{"compound": "Pm-3m PrCd(100) on Fm-3m Fe3Si(100)", "method": "ML-r2SCAN+rVV10", "remark": "this method failed a lab check", "ideal work of separation [J m⁻²]": 3.00}
{"compound": "TaN (10-10) [P-62m] on trigonal SiO2 (01-11)", "method": "ML-r2SCAN+rVV10", "remark": "this method failed a lab check", "ideal work of separation [J m⁻²]": 2.86}